| Formula | Symmetry | Theory | Electron effective mass [electron masses] |
|---|---|---|---|
| Ta3SeCl7 | P-4 | ML-r2SCAN+rVV10 | 3.7 |
| nickel(II) tungstate (NiWO₄) | I4̄ | ML-r2SCAN+U+rVV10 | 4.2 |
| HgCd₂O₂Cl₂ | C2/m | ML-DFT (r2SCAN) | 0.33 |
| K₂NiTe₂ | Ibam | ML-r2SCAN+rVV10 | 2.00 |
| CsCdH₃ | R3m | ML-r2SCAN+rVV10 | 0.43 |
| Ba₂InRuO₆ | Fm3̄m | ML-DFT (r2SCAN) | 2.37 |
| As₂Te₅ | Cc | ML-r2SCAN+rVV10 | 0.44 |
| K₆Ca₆Cd₂Pb₃O₂₀ | C2/m | ML-DFT (r2SCAN) | 1.07 |
| MnAlF₅ | Immm | ML-r2SCAN+U | 0.61 |
| Ba₃Te₅Mo₂O₂₀ | Cmcm | ML-r2SCAN+rVV10 | 3.3 |
| Ba₂₄Ra₇CaO₃₂ | P6̄2c | ML-DFT (r2SCAN) | 0.64 |
| CaBrF | P4/nmm | ML-r2SCAN+rVV10 | 0.62 |
| Ba₃CaU₂S₉ | P3̄m1 | ML-r2SCAN+rVV10 | 5.3 |
| KLi(NH₂)₂ | Pnma | ML-r2SCAN+rVV10 | 0.48 |
| NaScTi₂O₆ | C2/c | ML-DFT (r2SCAN) | 5.9 |
| Ge₂₂H₁₆Cl₂N₆O₄ | P1̄ | ML-r2SCAN+rVV10 | 1.11 |
| monoclinic potassium gadolinium double tungstate | - | ML-DFT (r2SCAN) | 4.8 |
| Ba8As5I | I-4 | ML-r2SCAN+rVV10 | 0.65 |
| Rb6Na2Pu3TeI12Cl12 | R3 | ML-r2SCAN+rVV10 | 21.5 |
| BaCaAs₂ | P6̄2m | ML-r2SCAN+rVV10 | 0.270 |
| K₅Li₄PrTh₂Se₈S₂ | P1̄ | ML-r2SCAN+rVV10 | 1.04 |
| Rb₈Li₈Mg₇MoO₁₆ | P1 | ML-r2SCAN+rVV10 | 0.97 |
| Fr₅PaO₅ | C2/m | ML-r2SCAN+rVV10 | 0.42 |
| CaY₂Se₄ | Pnma | ML-r2SCAN+rVV10 | 0.53 |
| Sc₄S₄Se₃ | Amm2 | ML-r2SCAN+rVV10 | 0.36 |
| Sr₂PdTiO₅ | Cmcm | ML-DFT (r2SCAN) | 1.01 |
| Sr₄GeAs₄ | P4̄3n | ML-r2SCAN+rVV10 | 1.23 |
| Nd₂ThS₅ | Pnma | ML-DFT (r2SCAN) | 0.68 |
| RbInTe₅ | Cm | ML-r2SCAN+rVV10 | 0.28 |
| Ba₁₀N₅AtCl₄ | R3̄m | ML-r2SCAN+rVV10 | 0.70 |
| Cs₄InGaS₅ | P321 | ML-r2SCAN+rVV10 | 0.44 |
| Cs3CrGa6Sb3S15 | P21/m | ML-r2SCAN+rVV10 | 4.7 |